Q: What does ML-DFT-r2SCAN give for Si and Nb on each other's sites in Gd15NbSi11 [I4/mmm] (charge: 0)?
A: The energy required to interchange two atoms on nearby lattice sites is 1.63 eV.

Q: What does ML-r²SCAN+U give for the interchange of one Nb atom and one V atom in strontium niobium vanadium oxide (Sr3NbVO7) [#107] (charge: 0)?
A: The energy required to interchange two atoms on nearby lattice sites is -0.06 eV.

Q: What does ML-DFT-r2SCAN give for the (Cu_Hf + Hf_Cu) defect complex in copper hafnium selenide (Cu4HfSe4) [#121] (charge: 0)?
A: The energy required to interchange two atoms on nearby lattice sites is 2.08 eV.

Q: What does ML-DFT-r2SCAN give for the (C_N + N_C) defect complex in MgCN2 [#166] (charge: 0)?
A: The energy required to interchange two atoms on nearby lattice sites is 3.24 eV.

Q: What does ML-DFT-r2SCAN give for the (Ba_Hg + Hg_Ba) defect complex in barium mercury fluoride (BaHgF4) [#15] (charge: 0)?
A: The energy required to interchange two atoms on nearby lattice sites is 1.30 eV.

Q: What does ML-DFT-r2SCAN give for the (B_Ge + Ge_B) defect complex in La2Cd3Ge2B6O22 [#9] (charge: 0)?
A: The energy required to interchange two atoms on nearby lattice sites is 1.22 eV.

Q: What does ML-DFT-r2SCAN give for the (Cl_Nb + Nb_Cl) defect complex in NbOI2Cl [#5] (charge: 0)?
A: The energy required to interchange two atoms on nearby lattice sites is 5.20 eV.

Task: estimate the ML-DFT-r2SCAN result for C and Sc on each other's sites in ScC [Cmcm] (charge: 0).
Answer: energy required to interchange two atoms on nearby lattice sites 8.94 eV

Q: What does ML-DFT-r2SCAN give for Ga and Ti on each other's sites in Y9Ti16Ga4N3 [P3] (charge: 0)?
A: The energy required to interchange two atoms on nearby lattice sites is 0.74 eV.

Q: What does ML-DFT-r2SCAN give for a single Nd ↔ Cu site swap in cubic copper neodymium sulfide CuNd2S4 [No. 227] (charge: 0)?
A: The energy required to interchange two atoms on nearby lattice sites is 1.54 eV.

Task: estimate the ML-DFT-r2SCAN result for Li and Ge on each other's sites in Li2GeO3 [P212121] (charge: 0).
Answer: energy required to interchange two atoms on nearby lattice sites 2.73 eV

Q: What does ML-DFT-r2SCAN give for the interchange of one In atom and one V atom in indium vanadium oxide (InVO4) [#88] (charge: 0)?
A: The energy required to interchange two atoms on nearby lattice sites is 3.15 eV.